Neural-network predictions for materials that may not exist (not first-principles results)

Calculations on a (010)-oriented La4 Sc1 Y1 surface in No. 65 with ML-r²SCAN yield a direction-averaged surface stress (tensile positive) of 0.57 N/m.
Calculations on a (112)-oriented C1 Rh3 surface in No. 63 with ML-r²SCAN yield a direction-averaged surface stress (tensile positive) of 3.01 N/m.
Calculations on a (112)-oriented Al9 Ir4 Ni3 O11 surface in No. 123 with ML-r²SCAN yield a direction-averaged surface stress (tensile positive) of 2.22 N/m.
Calculations on a (001)-oriented As5 Tb1 surface in No. 11 with ML-r²SCAN yield a direction-averaged surface stress (tensile positive) of 0.22 N/m.
With ML-r²SCAN, we obtain for a (110)-oriented ordered K0.5Li0.5F surface in No. 15 a direction-averaged surface stress (tensile positive) of 0.12 N/m.
Calculations on a (2-1-11)-oriented Am6 O1 surface in No. 162 with ML-r²SCAN yield a direction-averaged surface stress (tensile positive) of 0.40 N/m.
With ML-r²SCAN, we obtain for the (010) surface of BO2 in C2/m a direction-averaged surface stress (tensile positive) of 0.07 N/m.
With ML-r²SCAN, we obtain for the (101) surface of YMg in P4/mmm a direction-averaged surface stress (tensile positive) of 0.66 N/m.
Calculations on the (112) surface of La2MgZn4Al3 in P-4m2 with ML-r²SCAN yield a direction-averaged surface stress (tensile positive) of 0.79 N/m.
Calculations on a (001)-oriented Au2 O4 Sr1 surface in No. 88 with ML-r²SCAN yield a direction-averaged surface stress (tensile positive) of -0.53 N/m.
Calculations on the (10-12) surface of BaZn2 in P6/mmm with ML-r²SCAN yield a direction-averaged surface stress (tensile positive) of 0.24 N/m.
Calculations on the (010) surface plane of silicon mononitride (SiN) in No. 42 with ML-r2SCAN+rVV10 yield a direction-averaged surface stress (tensile positive) of -0.03 N/m.
Calculations on a (103)-oriented Ag1 La2 Li2 surface in No. 141 with ML-r²SCAN yield a direction-averaged surface stress (tensile positive) of 0.29 N/m.
Calculations on the (010) surface of GaAl4Sb5 in Imm2 with ML-r2SCAN+rVV10 yield a direction-averaged surface stress (tensile positive) of 0.57 N/m.
Calculations on a (10-12)-oriented Au1 Ba1 Bi1 surface in No. 194 with ML-r2SCAN+rVV10 yield a direction-averaged surface stress (tensile positive) of 0.31 N/m.
Calculations on a (110)-oriented O8 V5 surface in No. 12 with ML-r2SCAN+U yield a direction-averaged surface stress (tensile positive) of 0.28 N/m.